Machine-learning estimates, not calculations

According to ML-estimated HSE06 hybrid DFT, a Ta_Ge-Sn_Ge pair in zinc-blende SiGe (space group F-43m) (an ordered alloy) has an E_bind (neutral defects, positive if bound) of 0.03 eV.